Estimated by a model fitted to DFT

We ran ML-HSE06 on Mn on Al's site next to Na on Al's site in wurtzite AlN [P63mc] (remark: shallow levels aren't counted) and found that its charge transition level (-1/-2) below the conduction band minimum is 3.2 eV.

We ran surrogate HSE06 on a complex of Al replacing a Si atom and Au replacing a Si atom in 3C-SiC [F-43m] (remark: shallow levels aren't counted) and found that its transition level below conduction band (-1/-2) is 1.01 eV.

When the nearest-neighbour pair of Ag at a site normally held by Cd and Li substituting for Cd in zinc-blende CdTe is calculated with ML-estimated HSE06 (remark: shallow levels aren't counted), the charge transition level (-1/-2) below the conduction band minimum is 1 eV.

When K on B's site next to Y on B's site in bulk hexagonal BN is calculated with ML-estimated HSE06 (remark: shallow levels aren't counted), the CBM-referenced depth of ε(0/-1) is 2.91 eV.

We ran ML-HSE06 on the 1NN complex of the F interstitial with an interstitial Fe atom in silicon (remark: shallow levels aren't counted) and found that its E_C − ε(+2/+1) is 1.04 eV.

When In on C's site next to P on C's site in cubic diamond (C) is calculated with estimated HSE06 (remark: shallow levels aren't counted), the ε(+2/+1) measured down from the conduction band edge is 5.02 eV.

When interstitial Li paired with Fe occupying one Zr site at nearest-neighbour distance in monoclinic ZrO2 is calculated with estimated HSE06 (remark: shallow levels aren't counted), the E_C − ε(+2/+1) is 4.62 eV.

We ran ML-predicted HSE06 on N on O's site next to interstitial C in rutile SnO2 (remark: shallow levels aren't counted) and found that its +3/+1 transition level relative to the CBM (downward) is 0.73 eV.

We ran estimated HSE06 on substitutional tantalum on the hafnium sublattice beside a selenium atom occupying an oxygen site in polar orthorhombic HfO2 (remark: shallow levels aren't counted) and found that its energy of the +3/+1 transition below the conduction band bottom is 4.54 eV.

When Al replacing a Zr atom paired with Ca on the Hf site in Hf0.5Zr0.5O2 in hafnia's polar orthorhombic form, with Hf and Zr in alternate (001) planes is calculated with ML-estimated HSE06 (remark: shallow levels aren't counted), the ε(0/-1) measured down from the conduction band edge is 4.5 eV.

We ran ML-estimated HSE06 on Zr on Ga's site next to Zr on Ga's site in wurtzite GaN [P63mc] (remark: shallow levels aren't counted) and found that its charge transition level (+1/0) below the conduction band minimum is 0.03 eV.

When substitutional Nb on the Al sublattice paired with Si substituting for Al in α-Al2O3 is calculated with estimated HSE06 (remark: shallow levels aren't counted), the transition level below conduction band (+2/+1) is 3.52 eV.